According to ML-r2SCAN + spin-orbit coupling, PbHo2Te4 (P2/m) (remark: 4f levels left out) has a r²SCAN energy gap with spin-orbit interaction of 0.90 eV.
At the ML-r2SCAN + spin-orbit coupling level, K$_{2}$NaSnOF$_{5}$ (I4mm) shows a r²SCAN energy gap with spin-orbit interaction of 3.71 eV.